Mo alloyed with Ca (T = 800 K) | ML-DFT-r2SCAN | GB segregation free energy -1.44 eV